Calculated results with some random noise added

Crystal  Space group  Case  Theory  Remark  Result
monoclinic HfO2  P21/c  Zr on Hf's site next to interstitial Cu  approximate HSE06  -  binding energy (positive if they attract) (Fermi level at the conduction band's bottom) 0.08 eV
GaN  -  Be–F complex (Be_Ga–F_i)  approximate HSE06  Be_Ga–F_i(+1) can rearrange into a lower defect; Be_Ga–F_i can rearrange into a lower defect; F_i can rearrange into a lower defect  binding energy (positive if they attract) (Be_Ga(0) + F_i(+1) → Be_Ga–F_i(+1)) 1.72 eV